crystal; symmetry; case; method; barrier height for migration [eV]
Pb2Si3O8; C2/m, no. 12; vacancy-mediated O self-diffusion, ion charge: -2, path: the easiest; ML-HSE06 on a learned potential's paths; 0.72